Rough figures, taken from calculations and perturbed at random

Calculations on Ge on Al's site next to Hf on Al's site in wurtzite AlN with approximate HSE06 yield a -1/-2 transition level relative to the CBM (downward) of 0.5 eV.

With approximate HSE06, we obtain for Mg on In's site next to a vacancy of In in cubic In2O3 (remark: the host may rearrange around Mg_In–v_In(+1)) a transition level below conduction band (+1/0) of 2.08 eV.

Calculations on an O_S substitution beside Cl in place of one S atom in 2H-WS2 (space group P63/mmc) with approximate HSE06 yield a +1/0 level below the conduction band minimum of 0.55 eV.

Calculations on a complex of germanium in place of one silicon atom and a nitrogen interstitial in diamond cubic Si (space group Fd-3m) with approximate HSE06 yield a +1/0 transition level relative to the CBM (downward) of 0.21 eV.

Calculations on the H_i-H_i pair in zircon, ZrSiO4 with approximate HSE06 yield a CBM-referenced depth of ε(0/-2) of 1.16 eV.

Calculations on substitutional Mg on the Zr sublattice beside a Hf atom occupying a Zr site in monoclinic ZrO2 (space group P21/c) with approximate HSE06 yield a 0/-2 level below the conduction band minimum of 3.44 eV.

Calculations on a S atom occupying an O site next to Si at a Ga site in beta-Ga2O3 (space group C2/m) with approximate HSE06 yield a ε(+3/+1) measured down from the conduction band edge of 3.29 eV.

Calculations on Al on the Hf site in HfZrO4 (space group Pc) (an ordered alloy) with approximate HSE06 yield a 0/-1 transition level relative to the CBM (downward) of 4.93 eV.

Calculations on a single Cu interstitial and a single C atom replacing O on neighbouring sites in alpha-Al2O3 (space group R-3c) with approximate HSE06 (remark: the host may rearrange around C_O–Cu_i(+3); a level of C_O–Cu_i may be missing) yield a ε(+3/+1) measured down from the conduction band edge of 5.52 eV.

With approximate HSE06, we obtain for a nearest-neighbor pair of a vacancy on the Hf site and Sn in place of one Hf atom in monoclinic HfO2 (remark: the host may rearrange around Sn_Hf–v_Hf(0); the host may rearrange around Sn_Hf–v_Hf(-1); Sn_Hf–v_Hf can rearrange into a lower defect) a transition level below conduction band (0/-1) of 4.58 eV.

Calculations on Sn occupying one C site with substitutional P on the C site as its nearest neighbour in cubic diamond (C) with approximate HSE06 (remark: P_C–Sn_C(-1) may not be converged) yield a distance of the +1/-1 level below the conduction band of 1.3 eV.